Estimates, from a fitted model

# ML-estimated enthalpy of formation ΔH_f [eV/atom]
Sr3Sc intermetallic 0.06
As5S3 -0.14
KAs3 -0.25
PS2 -0.31
Lu2Cu3Ag10Pt5 intermetallic -0.27
PdH5 (palladium hydride) 0.14
InSbSe4 -0.35
GaO2 (gallium oxide) -1.75
Re2As5 -0.17
La7SbO9 -3.49
thallium(III) sulfide (Tl2S3) -0.24
Ge3HoW5 -0.21
YbRu5 -0.03
BaB6H14N4 -0.52
Ce0.9Nd0.1O1.875 (cerium neodymium oxide) (#225) -3.80
ZrO3 (zirconium oxide) (#193) -2.86
Li6O20Te4W3 -1.91
lithium tetrafluoroaluminate (LiAlF4) -3.72
Yb5Si3 (ytterbium silicide) -0.71
CuH2La2Se5 -1.29
gold triiodide (AuI3) -0.06
Cd2Ge (cadmium germanide) 0.01
Eu23La6 intermetallic -0.08
Er5AgS8 (erbium silver sulfide) -2.05